MgF₂ (No. 136), native Mg interstitial, in the growth regime where the defect forms most readily by ML-r2SCAN with HSE06 band edges (remark: further charges may be stable) => energy of formation for net charge 0 with the electron chemical potential at the VBM 4.41 eV
Mg₅ZnAl₄ (No. 123) by ML-r2SCAN meta-GGA => volume-normalised absorption cross-section of a small spherical particle in water over 400–700 nm 5.68 μm²/μm³